A fitted model's guesses for known or invented materials (not first-principles results).

Within ML-r²SCAN+rVV10, 39.5Y₂O₃–45ZrO₂–15.5La₂O₃ glass (mol%) (remark: a learned potential made the glass) is found to have a density of 5.46 g/cm³.